Properties predicted by machine learning for real and hypothetical materials (not calculations).

[ML-r2SCAN with HSE06 band edges] CaMg₂/O-terminated diamond(111) Schottky contact (remark: this method failed a lab check): n-type SBH = 4.35 eV
[ML-HSE] Ba3Cr4O6(AsO4)2 (space group P321): predicted VBM–CBM gap = 3.74 eV
[ML-r²SCAN] RhAlTeO₆ (space group No. 163), (0001) face: ionization potential (IP) = 6.70 eV
[ML-HSE] Ba₂Ag(AsO₄)₂ (space group No. 14): predicted VBM–CBM gap = 2.20 eV
[ML-r2SCAN+U and HSE06] BaY(PO₄)₂ (space group No. 5): optical dielectric constant = 3.03
[ML-r²SCAN] Bi₂FeO₅ (space group No. 36), pair of O_Fe and Fe_O antisite defects, charge: 0: formation energy of a close antisite pair = 3.28 eV
[ML-r2SCAN+rVV10 with HSE06 band edges] Ta(110)/monolayer WSSe (Se side down) (remark: this method failed a lab check): n-type SBH = 0.94 eV
[ML-r2SCAN with HSE06's shift] amorphous Ge–Si–Sb–Se (23 at.% Ge, 20 at.% Si, 5 at.% Sb and 52 at.% Se) (remark: a learned potential made the glass; this method failed a lab check): predicted optical gap E_opt from Tauc extrapolation = 1.27 eV
[ML-r²SCAN] LiLaO₂ (space group No. 141), T/K = 300: κ_L (isotopically pure) = 3.3 W/m·K
[ML-r²SCAN] TiTaGaC (space group No. 187), (101̄0) face: surface formation energy = 2.09 J/m2
[ML-r2SCAN+rVV10 with HSE06 band edges] Cu(100) on AgGaSe₂(101) (remark: this method failed a lab check): n-type SBH = 0.33 eV
[ML-r²SCAN] CdVSiO₄ (space group No. 62): bulk modulus = 140 GPa